Estimates, from a fitted model

For each compound: ML-estimated melting point [kelvin]; ML-estimated thermal conductivity [W/(m K)]
Al2MoO6 is 1749, 9
S2SbTe2Cl3 is 502, 0.79
TeBr2 is 495, 1.0
MnCuIrF8 is 794, 2.0
Na2ZnF4 is 1001, 2.6
Cs6La2Hg3I18 is 783, 0.26
TiSb2O7 is 1584, 6.2
ordered Zn0.4Cd0.6GeAs2 is 990, 4.3
Ag2ZrSi3O9 is 1457, 1.7
Sb2Ni3Se2 is 1084, 18
Na3ZnH5 is 634, 2.5
SeF4 is 250, 1.3
AlV is 1846, 44
Ho2Se3 is 1940, 2.0
HfNi5 is 1737, 20
CIO is 454, 2.5
SnHgBr3 is 467, 0.40
Sn0.5Ir0.5N1.11O0.1 (#225) is 1616, 15
Cu4Ta2O9 is 1646, 3.1
LaBr5O14 is 627, 1.5
Cu2Rh3F17 is 591, 2.3
AgGe6 is 621, 15
FePtSi (#62) is 1371, 4.7
Ag2Sn(TeSe3)2 is 705, 0.43
Al4Cu9AgPd is 1168, 75
La6Sb2Cl6O17 is 1360, 1.6
K2CuCl4 is 670, 1.2
MgPt is 1973, 170
Fe2I is 1140, 5.2
Al3Sn4 is 601, 18
ZrTi2 is 1720, 16
Li3Ga5Ho6S18 is 1378, 1.6